Surrogate-model predictions

[ML-predicted HSE06] rutile SnO2, zinc on the tin site beside phosphorus on the tin site (remark: shallow levels aren't counted): position of the +2/+1 level above the VBM = 0.18 eV
[ML-HSE06] zircon, ZrSiO4, nearest-neighbor pair of substitutional Zn on the Si sublattice and Si at an O site: charge-conserving binding energy for Si_O(+6) + Zn_Si(0) → Si_O–Zn_Si(+6) = 4.64 eV
[ML-HSE06] theta-Al2O3 in C2/m, nearest-neighbour pair of the C_i defect and the H interstitial (remark: shallow levels aren't counted): (-1/-3) level measured from the valence band maximum = 6.03 eV
[surrogate HSE06] monoclinic ZrO2, first-neighbour pair formed by La occupying one Zr site and Sb substituting for Zr: energy gain upon La_Zr(+1) + Sb_Zr(+1) → La_Zr–Sb_Zr(+2) = 0.22 eV
[ML-estimated r2SCAN] LiTaO3 in R3c, In migration by the interstitial mechanism, rhombohedral, charge +3: rate-limiting migration barrier = 2.11 eV
[estimated HSE06] HfZrO4 in Pc, first-neighbour pair formed by substitutional Lu on the Zr site and N at a site normally held by O, an ordered alloy: fixed-charge binding energy for Lu_Zr(-1) + N_O(+1) → Lu_Zr–N_O(0) = 0.27 eV
[ML-r2SCAN] CoSi2, Mg_Si with a neighbouring V_Si, fluorite-type: rate-limiting migration barrier = 2.02 eV
[ML-predicted HSE06] 3C-SiC, nearest-neighbor pair of a Na atom at an interstitial site and a Re atom occupying a C site: binding energy of the pair in charge state +4 = -1 eV
[ML-predicted HSE06] MgO in Fm-3m, Be on Mg's site next to K on Mg's site: binding energy (positive if they attract) (Be_Mg(0) + K_Mg(0) → Be_Mg–K_Mg(0)) = 1.24 eV
[ML-predicted HSE06] beta-Ga2O3 in C2/m, Mn_Ga substitution paired with substitutional Si on the Ga sublattice: neutral binding energy = 1.89 eV
[ML-r2SCAN] SnO in P4/nmm, Be migration by the interstitial mechanism, tetragonal, charge +2: rate-limiting migration barrier = 0.73 eV
[ML-estimated r2SCAN] zinc-blende ZnTe, F_Te–V_Te complex carrying total charge +3: rate-limiting migration barrier = 1.38 eV
[surrogate r2SCAN] YF3 in Pnma, migration of interstitial germanium, orthorhombic, charge -2: diffusion barrier = 0.95 eV
[ML-predicted HSE06] ferroelectric orthorhombic HfO2, interstitial Li next to interstitial O: pair binding energy for a Fermi level at the host's own trapped hole's level = -0.81 eV
[estimated HSE06] α-quartz SiO2 in P3221, Ba atom occupying a Si site next to C on the O site (remark: shallow levels aren't counted): position of the -1/-2 level above the VBM = 5.91 eV
[estimated r2SCAN] GeO2 in P42/mnm, In migration by the interstitial mechanism, rutile, charge +3: energy barrier for diffusion (excluding formation) = 0.58 eV
[ML-predicted r2SCAN] ZnS in F-43m, vacancy-mediated Ta diffusion, zinc-blende, on Zn's site, paired with a vacancy of Zn, charge +1: migration enthalpy = 1.74 eV
[ML-HSE06] bixbyite In2O3, C on In's site next to interstitial Be (remark: shallow levels aren't counted): ε(+3/+1) above the valence band maximum = 2.25 eV
[estimated r2SCAN] titanium mononitride (TiN) in Fm-3m, vacancy-mediated vanadium diffusion on the N sublattice, rock-salt: migration barrier = 3.78 eV
[ML-estimated HSE06] cubic Y2O3 in Ia-3, As at a site normally held by O with the Zr-on-Y substitution as its nearest neighbour (remark: shallow levels aren't counted): ε(+1/0) measured down from the conduction band edge = 3.25 eV
[ML-predicted HSE06] A-type La2O3, O atom at an interstitial site beside Te at an O site: binding energy of the neutral pair = 1.27 eV
[ML-predicted HSE06] β-Si3N4, Li interstitial beside C in place of one N atom: binding energy when E_F lies at the conduction band's bottom = -0.19 eV
[ML-predicted HSE06] zinc-blende InP, complex of Sr on the In sublattice and one Be atom in an interstitial position at nearest-neighbour separation: binding energy evaluated at the conduction band's bottom = 1.03 eV
[estimated HSE06] zinc-blende GaAs, Mo_Ga-Si_Ga pair: neutral-state association energy = 0.52 eV